Values estimated by a neural network for materials that may not exist.

amorphous As-Te-Si (36 at.% Te and 19 at.% Si, balance As) | ML-r2SCAN+D3 (remark: a learned potential made the glass) | ΔE_form: 0.07 eV/atom
CdMg2Se3(010) surface in Cc | ML-RPBE | E_ads(H) from RPBE: 1.63 eV
HfNiPr2O6 in P21/c | ML-r2SCAN+U | electron band mass: 6.9 m_0
Hg0.625Cd0.375Te–Cd0.8125Mg0.1875Te heterointerface, coherently strained to (001)-oriented CdTe | ML-HSE06+SOC (remark: this method failed a lab check) | Ev(Hg0.625Cd0.375Te) - Ev(Cd0.8125Mg0.1875Te): 0.42 eV